ML-r²SCAN+rVV10 gives the (10-2) surface plane of C13H17Cl2NO [No. 4] a valence band maximum below the vacuum level of 5.5 eV.

ML-r²SCAN+U gives Sr5Tl2Cr5F28 [R3c] a CBM effective mass of 23 m₀.

ML-r²SCAN predicts that the LaC2/CdSe(0001) interface has an interface energy of -1.4 J/m2.

ML-r²SCAN with hybrid band edges predicts that InGaAs2 covered by a-Hf0.6Nb0.4O2.2 (remark: a learned potential made the glass; this method failed a lab check) has a conduction band offset (CBO, Hf0.6Nb0.4O2.2 relative to InGaAs2) of 2.0 eV.

ML-HSE predicts that Be4Si3GeN8 [No. 1] has a predicted E_g of 6.2 eV.

an ML model of a dielectric-dependent hybrid with spin–orbit coupling gives the BaSnO3/YInO3 interface on a (001) KTaO3 substrate (remark: this method failed a lab check) a conduction band offset ΔE_c (positive if lower in BaSnO3) of 2.0 eV.

ML-r²SCAN predicts that the (411) surface plane of K9Ti5ON9 [No. 46] has a valence band maximum below the vacuum level of 1.8 eV.

ML-r²SCAN+rVV10 predicts that Tl3ScSb2O6 [No. 4] has a hole eff. mass of 1.2 m₀.

ML-r²SCAN gives TaGe2 on BeTe(001) an interface energy of 1.3 J/m2.

ML-r²SCAN+rVV10 predicts that a NdZn(110)/SnNb2O6(001) junction (remark: this method failed a lab check) has a W_sep of 2.1 J/m2.

ML-r²SCAN gives a solid solution of oxygen in copper at a temperature of 700 K a ΔG_seg at grain boundaries of -0.8 eV.

ML-r²SCAN+rVV10 with HSE06 band edges gives Sb(0001) on SnO2-ended BaSnO3(001) (cubic perovskite structure) an electron Schottky barrier of 0.1 eV.